Machine-learning estimates for materials that may not exist (not simulated directly):

rhombohedral NaGaGeAs$_2$ (R3m) was studied in ML-r2SCAN+rVV10, where its bulk modulus K equals 44.2 GPa. Within ML-r2SCAN+rVV10 with HSE06 band edges, SrBi$_2$Ta$_2$O$_9$(100) covered by Ti(0001) (remark: this method failed a lab check) is found to have an electron injection barrier of 0.76 eV. the In$_{0.0625}$Al$_{0.9375}$As$_{0.8125}$P$_{0.1875}$–In$_x$Al$_{1-x}$P (x = 0.25) heterointerface (substrate: GaAs(001)) was studied in ML-HSE06 + spin-orbit coupling (remark: this method failed a lab check), where its CBM of In$_{0.25}$Al$_{0.75}$P relative to In$_{0.0625}$Al$_{0.9375}$As$_{0.8125}$P$_{0.1875}$ equals -0.17 eV. rhombohedral Li$_4$ZnP$_2$ (R3m) was studied in ML-r2SCAN+rVV10, where its κ$_L$ (avg., isotopically pure, 300 K, r2SCAN-BTE) equals 2.76 W/(m·K). a (102)-oriented tetragonal TaCrC surface (P4/nmm) was studied in ML-DFT-r2SCAN, where its r²SCAN adsorption energy of F equals -2.24 eV. Within ML-DFT-r2SCAN, monoclinic HfTeO$_5$ (C2/c) (remark: without LO-TO splitting) is found to have a top zone-centre optical mode of 868 cm-1. orthorhombic Ga$_6$Te$_5$Se (Cmcm) was studied in ML-DFT-HSE06, where its predicted E$_g$ equals 1.06 eV. Within ML-DFT-r2SCAN, calcium in aluminum at 400 K is found to have a free energy of solute segregation to grain boundaries of -1.14 eV. LaPd3 on ZnO(10-10) was studied in ML-DFT-r2SCAN, where its interface energy equals -0.77 J/m2. non-crystalline Si$_{0.6}$Al$_{0.4}$O$_{1.54}$N$_{0.17}$ was studied in ML-DFT-r2SCAN (remark: a learned potential made the glass), where its predicted band gap including tail states equals 3.97 eV. Within ML-r2SCAN with hybrid band edges, amorphous N$_2$O$_5$/Ge (remark: a learned potential made the glass; this method failed a lab check) is found to have a conduction band offset (N$_2$O$_5$ relative to Ge) of 2.83 eV. Within ML-DFT-r2SCAN, tetragonal Hf$_{10}$Ga$_2$Si$_{10}$Ir$_3$ (P4/mbm) is found to have an E$_{form}$ of -0.82 eV/atom.